Values estimated by a neural network (not calculations).

We ran ML-r²SCAN+rVV10 on ZnS (110) [F-43m]/ZnSiO<sub>3</sub> (100) [C2/c] (remark: this method failed a lab check) and found that its work of separation is 0.90 J/m².

When a (010) slab of Ru<sub>2</sub>SiZr [Cmcm] is calculated with ML-RPBE, the adsorption energy of O by RPBE is -1.06 eV.

When the RhO<sub>2</sub>/BeTe (001) metal-semiconductor junction is calculated with ML-r²SCAN with HSE06 band edges (remark: this method failed a lab check), the electron barrier is 2.49 eV.

When a (101) slab of Hg<sub>2</sub>K<sub>3</sub>Pd [Immm] is calculated with ML-r²SCAN+rVV10, the work function is 2.04 eV.

We ran ML-r²SCAN+D4 on Al<sub>4</sub>S<sub>4</sub> [C2/c] and found that its shear modulus is 17.2 GPa.

We ran ML-r²SCAN+rVV10 with HSE06 band edges on Pm-3m TmIn3(100) on P21/c Sr2B2O5(001) (remark: this method failed a lab check; 4f levels left out) and found that its electron barrier is 1.01 eV.

When PbSnO3/PbTiO3 on BaSnO3(001) is calculated with an ML model of a dielectric-dependent hybrid with spin–orbit coupling (remark: this method failed a lab check), the hole barrier from the first layer into the second is -0.50 eV.

When an As-on-Se substitution in HfSe<sub>2</sub> [P-3m1] is calculated with an ML model of the study of a defect (r²SCAN+rVV10, against HSE06's band edges) (remark: further charges may be stable), the defect's formation energy in mid-gap, under the growth that favours it is 0.92 eV.

We ran ML-DFT-r2SCAN on ZrRuSi on GaN(10-10) and found that its interface energy is 1.08 J/m².

When SrCuO2 [Cmcm] is calculated with ML-DFT-HSE06, the electronic permittivity is 4.14.

When the (02-21) surface of BaSn7P12 [R-3] (from the bulk band edges) is calculated with ML-DFT-HSE06, the ionization energy is 4.99 eV.

When amorphous La48Si43B9 oxynitride with 50% N is calculated with ML-r²SCAN+rVV10 (remark: a learned potential made the glass), the density is 4.89 g/cm³.